# Output of a DFT surrogate

compound; symmetry; case; method; remark; result
Mg3(BS3)2; Pnnm; -; ML-DFT (r2SCAN); -; predicted band gap 3.03 eV
TiN(001) in contact with WO3(010) (monoclinic tungsten trioxide structure); -; -; ML-r2SCAN+rVV10 with HSE06 band edges; -; Schottky barrier to the conduction band -0.10 eV
Pb(111) (Fm-3m)/K2S(111) (Fm-3m) interface; -; -; ML-r2SCAN+rVV10; this method failed a lab check; W_sep 0.34 J m-2
crystalline VN on top of a-HfO2; -; -; ML-DFT (r2SCAN); a learned potential made the glass; work per unit area to separate the interface without relaxation 1.80 J m-2
amorphous Se71Sn29 oxide; -; -; ML-r2SCAN+rVV10; a learned potential made the glass; E_form -1.28 eV per atom
Ag2CdGeSe4; I-4; -; ML-r2SCAN+rVV10, quasi-harmonic to first order; -; r²SCAN orientation-averaged coefficient of linear thermal expansion at 300 K 4.7 ×10⁻⁶ K⁻¹
NiPdNbTe3; P21/m; -; ML-r2SCAN+rVV10; -; G-modulus 20.5 GPa
ScNiSi/GaN(0001) interface; -; -; ML-r2SCAN with HSE06 band edges; this method failed a lab check; Schottky barrier to the conduction band 0.96 eV
a-SiO2/a-HfO2 (oxide layer: 75% Li + 25% Ge); -; -; ML-DFT (r2SCAN); "a learned potential made the glass; this method failed a lab check; the HfO2 is largely crystalline"; shift in threshold voltage -0.713 V
PdBi2/ML SnO junction; -; -; ML-r2SCAN+rVV10 with HSE06 band edges; this method failed a lab check; Schottky barrier to the conduction band 1.54 eV
SrMgSn; Pnma; -; ML-DFT (r2SCAN); without LO-TO splitting; ω_max(Γ) 230 1/cm
Sc3Mg7Ru; P63/mmc; neutral ruthenium vacancy defect (VRu), Ru-rich regime; ML-DFT (r2SCAN); -; formation energy E_f 1.96 eV